# Predictions of a model fitted to DFT for real and hypothetical materials

Formula, Symmetry, Method, Result
Ba2La2SiNi2Pt, "Amm2, orthorhombic", ML-r2SCAN, Drude plasma frequency 2.42 eV
RuIn3(101)/InP(100), -, ML-r2SCAN+rVV10 with HSE06 band edges, VBM of RuIn3 relative to InP 0.65 eV